Rough figures, taken from calculations and perturbed at random

HfO$_2$ (Pca2$_1$, orthorhombic), substitutional C on the O site adjacent to substitutional C on the O site; approximate HSE06 (remark: the host may rearrange around C_O–C_O(+6); C_O–C_O(+6) may not be converged; C_O–C_O(+4) may not be converged; a level of C_O–C_O may be missing); (6+/4+) CTL above the VBM: 1.56 eV